Estimates, from a fitted model

Columns: ML-estimated refractive index; ML-estimated heat of formation [eV/atom]; ML-estimated Debye temperature [K]; ML-estimated bandgap [electron volts]
LaSbO4 = 1.94, -2.67, 384, 3.95
Ba0.92Fe0.08O = 2.01, -2.75, 269, 2.82
Cs2BaS2O14H12 = 1.49, -1.51, 238, 6.55
HgBr0.75I0.25 = 2.29, -0.46, 103, 2.48
NiBi3Cl11 = 2.05, -0.99, 162, 2.55
P213 Na2BaSiO4 = 1.66, -2.82, 403, 5.54
LiLu0.99Ho0.01F4 = 1.47, -4.02, 356, 10.92
P63/m EuBr0.01Cl2.99 = 1.95, -2.45, 212, 3.26